Provenance: each value below was estimated by a machine-learned model emulating the named method, and none was calculated or measured. Some random noise has been added.

The defect-pair binding energy (all species neutral, positive for attraction) obtained with ML-estimated HSE06 for the 1NN complex of N substituting for O with the Pt_i defect in monoclinic ZrO2 is about 3.6 eV.
For a vacant site bordered by two Sb and one B in substitutional positions in Ge, the full dissociation energy (cost of separating the cluster into a vacancy and individual dopants, all neutral) at the ML-estimated HSE06 level of theory is about 2.9 eV.
The entry for the Re(0001)/ZrO2(-111) (baddeleyite structure) stack with F impurities at 4.5e14 cm⁻² between the layers (remark: not checked against measurements) records the ML-estimated r2SCAN work of separation (relaxed separated slabs minus the joined interface, per unit area, with the impurity on its preferred side) as 1.1 J/m².
Evaluating the film-substrate work of separation (including relaxation, with the impurity remaining on the surface where it is more stable) for the Au(001)/ScB2(10-11) (aluminium diboride structure) interface with 5.7 atoms/nm² of F (remark: this method has passed no lab check, and failed one on pairs that react) with ML-estimated r2SCAN+rVV10 gives about 0.8 J/m2.
In this work, the work of separation (relaxed separated slabs minus the joined interface, per unit area, with the impurity on its preferred side) for La2O3(0001) (A-type sesquioxide structure) coated with Au(111), with F at a dose of 1.1e15 cm^-2 at the boundary (remark: this method failed a lab check: a work of adhesion's change between two substrates) at the ML-estimated r2SCAN+rVV10 level is 0.3 J/m2.
Going by ML-estimated r2SCAN+rVV10, the relaxed work of separation for the Ta(110)-on-Pd2Si(10-11) (Fe2P structure) interface carrying O at an areal density of 2.3 nm^-2 (remark: this method has passed no lab check, and failed one on pairs that react) should be about 3.1 J/m².
The value we adopt for the ML-estimated HSE06 total binding energy (energy released on assembling the neutral cluster from isolated neutral defects) of the dopant-decorated vacancy B2Ge2V in Si (Fd-3m) is 2.73 eV.
Checked the ML-estimated r2SCAN segregation energy per dopant atom for the Ca (fcc)/Si(111) interface with an interstitial Cu atom (remark: an idealized interface) and got -1.7 eV.
Modelling Sb on a host lattice site at the plane of contact between Au3Cu and Si(001) (remark: an idealized interface) with ML-estimated r2SCAN, one finds that the segregation energy per dopant atom is -0.94 eV.
